Machine-learning estimates, not calculations

crystal & case & method & result \\
\hline
monoclinic zirconium dioxide & diffusion of interstitial vanadium, net charge 0 & ML-estimated DFT (r2SCAN) & migration barrier 2.62 eV \\
SiC & N(i) in charge state +1, 4H & estimated HSE06 & energy barrier for diffusion (excluding formation) 2.59 eV \\